Rb3LuF6 (P-1)
functional: ML-r2SCAN
estimated Eg (direct): 6.31 eV

Cs2KYCl6 (P21/c)
functional: ML-r2SCAN+rVV10
estimated Eg (direct): 5.91 eV

SrYAgCl6 (P-31c)
functional: ML-HSE06
estimated Eg (direct): 5.34 eV

Cs7CuPb8 (Pa-3)
functional: ML-HSE06
estimated Eg (direct): 1.22 eV

NaH10C10N6 (Pnna)
functional: ML-HSE06
estimated Eg (direct): 3.55 eV

Tl2Fe2Bi4Te5S5 (Cm)
functional: ML-HSE06
estimated Eg (direct): 1.18 eV

BaGe2TaN5 (P21)
functional: ML-r2SCAN
estimated Eg (direct): 2.74 eV

CaCd5Hg2Te6Se2 (R3)
functional: ML-r2SCAN+rVV10
estimated Eg (direct): 0.98 eV

C10H4F2I2Te2 (C2/c)
functional: ML-r2SCAN+rVV10
estimated Eg (direct): 1.93 eV

Nb2Po3I4 (Amm2)
functional: ML-HSE06
estimated Eg (direct): 1.07 eV

Ge2Sb4O11S (Pc)
functional: ML-r2SCANh
estimated Eg (direct): 4.14 eV

Cd(SeH)Br (P63mc)
functional: ML-r2SCAN+rVV10
estimated Eg (direct): 2.28 eV

C10H10F2Se2 (P-1)
functional: ML-r2SCAN+rVV10
estimated Eg (direct): 3.31 eV

Rb3C2OI10 (I4/mmm)
functional: ML-r2SCAN+rVV10
estimated Eg (direct): 0.66 eV

RbKPbO3 (Cmcm)
functional: ML-HSE06
estimated Eg (direct): 2.74 eV

Tl2MnCl6 (Fm-3m)
functional: ML-HSE06
estimated Eg (direct): 1.87 eV